Crystal, Space group, Method, Result
Zr2Ru3Si4, C2/c, ML-DFT (r2SCAN), V/N 15.1 A^3/atom
triclinic ordered CdTe0.5Se0.5, "P1, triclinic", ML-r²SCAN+rVV10 and r²SCAN, largest shear piezoelectric modulus d 8.7 pC/N
Rb3Al3VCuTe6P5, C2, ML-r²SCAN+rVV10, saturation magnetisation μ_0M_s 0.012 T
orthorhombic Ga2Si3Ni12B, "Pmc2_1, orthorhombic", ML-DFT (r2SCAN), net spin moment 0.000 μB per atom